Surrogate-model predictions

Within estimated r²SCAN+rVV10, P63/mmc Hf(10-10) on P63/mmc Os(0001) is found to have a work of separation of 5.3 J m-2.
Within estimated r²SCAN+rVV10, the titanium diselenide (0001) [P-3m1]/lithium peroxide (0001) [P6_3/mmc] interface (remark: this method failed a lab check: work of separation) is found to have a work of separation of 0.5 J m-2.
Within estimated r²SCAN+rVV10, the Pd2B (010) [Pnnm]/zinc sulfide (110) [F-43m] interface (remark: this method failed a lab check: work of separation) is found to have a work of separation of 1.1 J m-2.
the molybdenum (100) [Im-3m]/FeCo (110) [Pm-3m] interface was studied in estimated r²SCAN+rVV10, where its work of separation equals 4.6 J m-2.
Within estimated r²SCAN+rVV10, Co(0001) on ReB2(11−20) (rhenium diboride structure) (remark: this method has passed no lab check, and failed one on pairs that react) is found to have a work of separation of 4.6 J m-2.
Within estimated r²SCAN+rVV10, the ruthenium (0001)/MnP-type nickel monosilicide (011) interface (remark: this method has passed no lab check, and failed one on pairs that react) is found to have a work of separation of 4.4 J m-2.
Within estimated r²SCAN+rVV10, the hafnium ditelluride (0001) [P-3m1]/ThCu2P2 (0001) [P-3m1] interface (remark: this method failed a lab check: work of separation) is found to have a work of separation of 0.8 J m-2.
Within estimated r²SCAN+rVV10, I4/mmm Pt2Si(100) on Fm-3m ThP(100) is found to have a work of separation of 2.2 J m-2.
Within estimated r²SCAN+rVV10, the tantalum digermanide (10-10) [P6_222]/silica (10-11) [P3_221] interface (remark: this method failed a lab check: work of separation) is found to have a work of separation of 2.4 J m-2.
P42/mnm MgF2(100) on P3221 SiO2(10-11) was studied in estimated r²SCAN+rVV10, where its work of separation equals 1.7 J m-2.
the magnesium (10-11) [P6_3/mmc]/bismuth scandate (010) [Cc] interface was studied in estimated r²SCAN+rVV10 (remark: this method failed a lab check: work of separation), where its work of separation equals 2.2 J m-2.
Within estimated r²SCAN+rVV10, the yttrium disilicide (10-10) [P6/mmm]/Ta5B6 (111) [Cmmm] interface is found to have a work of separation of 2.9 J m-2.
the V3B2 (201) [P4/mbm]/diplatinum silicide (101) [I4/mmm] interface was studied in estimated r²SCAN+rVV10, where its work of separation equals 3.6 J m-2.
the tungsten (111) [Im-3m]/carbon (111) [Fd-3m] interface was studied in estimated r²SCAN+rVV10 (remark: this method failed a lab check: work of separation), where its work of separation equals 5.9 J m-2.
the Cr5B3 (101) [I4/mcm]/zinc germanium phosphide (100) [I-42d] interface was studied in estimated r²SCAN+rVV10 (remark: this method failed a lab check: work of separation), where its work of separation equals 3.1 J m-2.
the silicon (110) [Fd-3m]/NaInS2 (10-14) [R-3m] interface was studied in estimated r²SCAN+rVV10, where its work of separation equals 0.9 J m-2.
Pm-3n Nb3Sn(110) on Imm2 Cu2SnTe3(010) was studied in estimated r²SCAN+rVV10, where its work of separation equals 2.6 J m-2.
Within estimated r²SCAN+rVV10, I4/mmm Pr2O2Te(101) on C2/m Y2Si2O7(110) is found to have a work of separation of 1 J m-2.
Within estimated r²SCAN+rVV10, P-3m1 TiSe2(0001) on P6/mmm LaCu2(10-10) is found to have a work of separation of 1.8 J m-2.
Within estimated r²SCAN+rVV10, Cmcm BaPdS2(110) on Pnma LaGaO3(110) is found to have a work of separation of 0.7 J m-2.
the calcium bromide (010) [Pnnm]/potassium peroxide (010) [Cmce] interface was studied in estimated r²SCAN+rVV10, where its work of separation equals 0.2 J m-2.
the copper zinc germanium sulfide (110) [I-42m]/lead selenide (100) [Fm-3m] interface was studied in estimated r²SCAN+rVV10, where its work of separation equals 0.4 J m-2.
Within estimated r²SCAN+rVV10, the hafnium germanate (001) [I4_1/a]/copper zinc germanium sulfide (001) [I-42m] interface is found to have a work of separation of 0.4 J m-2.
the CuPd (110)/indium oxide (11−20) (corundum type) interface was studied in estimated r²SCAN+rVV10 (remark: this method failed a lab check: a work of adhesion's change between two substrates), where its work of separation equals 1.5 J m-2.
Within estimated r²SCAN+rVV10, the dysprosium dihydride (111) [Fm-3m]/VIr3 (111) [Pm-3m] interface is found to have a work of separation of 3.2 J m-2.
the ruthenium dioxide (110) [P4_2/mnm]/KAs (001) [P2_12_12_1] interface was studied in estimated r²SCAN+rVV10 (remark: this method failed a lab check: work of separation), where its work of separation equals 1.1 J m-2.
Fddd RuGa2(010) on P-3m1 CaZn2As2(0001) was studied in estimated r²SCAN+rVV10, where its work of separation equals 1.6 J m-2.
the iron (110) [Im-3m]/copper germanium telluride (010) [Imm2] interface was studied in estimated r²SCAN+rVV10, where its work of separation equals 1.8 J m-2.
Within estimated r²SCAN+rVV10, Pm-3m CuAu3(100) on Fddd Ag2SO4(111) (remark: this method failed a lab check: work of separation) is found to have a work of separation of 1.3 J m-2.
Within estimated r²SCAN+rVV10, the hafnium silicate (100) [I4_1/amd]/TmNiSb (110) [F-43m] interface is found to have a work of separation of 1.6 J m-2.
Within estimated r²SCAN+rVV10, the titanium disilicide (010) [Fddd]/sodium hydride (100) [Fm-3m] interface (remark: this method failed a lab check: work of separation) is found to have a work of separation of 0.7 J m-2.
Within estimated r²SCAN+rVV10, the molybdenum mononitride (10-10) [P6_3mc]/zirconium silicon selenide (001) [P4/nmm] interface is found to have a work of separation of 0.7 J m-2.